Surrogate-model predictions

## LaCd(100) [Pm-3m] grown on Ni3Sn4(001) [C2/m]
ML-predicted r²SCAN+rVV10 results
work of separation: 2.4 J/m²

## PtSn(10-11) [P6_3/mmc] grown on C(0001) [P6_3/mmc]
ML-predicted r²SCAN+rVV10 results
work of separation: 0.5 J/m²

## Ta(110) [Im-3m] grown on Th2N2Te(103) [I4/mmm]
ML-predicted r²SCAN+rVV10 results
remark: this method failed a lab check: work of separation
work of separation: 2.2 J/m²

## AgAlTe2(110) [I-42d] grown on InSbS3(001) [Pnma]
ML-predicted r²SCAN+rVV10 results
work of separation: 0.3 J/m²

## Ca(001) coating on CoSi(110) (FeSi structure)
ML-predicted r²SCAN+rVV10 results
remark: this method has passed no lab check, and failed one on pairs that react
work of separation: 2.3 J/m²

## Lu(0001) [P6_3/mmc] grown on YbHg(111) [Pm-3m]
ML-predicted r²SCAN+rVV10 results
work of separation: 2.2 J/m²

## Fm-3m ZrN(100) on Im-3m W(111)
ML-predicted r²SCAN+rVV10 results
work of separation: 3.1 J/m²

## Pm-3m TmMg(100) on P63/mmc Zr(10-11)
ML-predicted r²SCAN+rVV10 results
work of separation: 2.6 J/m²